Values estimated by a neural network for materials that may not exist (not simulated directly)

ML-DFT-r2SCAN predicts that VPdPt (Imm2) has a density of 13.6 g/cm^3.
ML-DFT-r2SCAN predicts that Y5Yb10P3 (I4/mcm, no. 140) has a magnetization M of 0.001 μB per atom.
ML-r2SCAN+U gives Cu2Cr5K2Se3O21 (C2/m, no. 12) a gap to the next-higher conduction band in the same spin channel of 0.15 eV.
ML-r2SCAN+rVV10 gives S5N6O5 (Aem2, no. 39) a predicted direct gap Eg^dir of 2.68 eV.
ML-r2SCAN+rVV10 gives InSiS (P21212) (at 300 K) a lattice heat diffusivity of 4.2 mm²/s.
ML-r2SCAN + spin-orbit coupling gives Y8IBrN2O8 (P-3m1) a conduction band spin-splitting energy of 0.0 meV.
ML-r2SCAN + spin-orbit coupling predicts that YCd3BiO6 (P1, no. 1) has a conduction band spin-splitting energy of 10.7 meV.
ML-DFT-r2SCAN predicts that Al2Pt2Sc (P2_1/m, no. 11) has an imaginary part of the interband dielectric function at 2 eV of 17.9.